Estimates, from a fitted model

For each compound: ML-estimated total thermal conductivity [W/(m K)]; ML-estimated volume per atom [Å³]; ML-estimated shear modulus [GPa]; ML-estimated Debye θ [K]
Cd0.98Be0.02Te, 3.26 33 14.5 160
CrBi2, 5.4 25 20.4 150
Tl2SnBr6, 0.484 32 8.8 120
RbGaI4, 0.499 44 5.3 110
Si2I2O3, 2.38 24 12.8 210
NaLa6OsCl12, 0.79 30 12.7 190
Sc0.25Yb1.75Si2O7, 4.09 12.4 68 500
KBiTe2, 0.78 36 15.8 170
NbCoIn, 6.9 16.5 67 330
SiAg2CdSe4, 0.430 25 15.0 180
NI3, 1.11 37 5.3 100
Bi3Al5O12, 5.4 12.0 71 460
GaHS2, 5.9 18.8 19.7 310
BaNaAlH6, 2.74 12.6 22.3 380
SiAg2Se3, 0.216 24 13.5 180
In2SnO5, 7.0 12.4 67 420
Hf3Pt3Sb4, 2.43 20 57 250
Y2Co2Gd2Ge6O21, 3.01 12.7 52 440
CsBaF3 [Pm-3m, cubic], 1.55 23 16.8 230
La2Zr2Se7, 0.83 25 30.7 240
Be0.25Zn0.75O, 14.6 10.5 61 520
Re3Se4F, 1.42 21 20.8 180
Zr2SPt, 6.0 18.2 59 270
MgFeSO, 4.32 15.1 36.6 390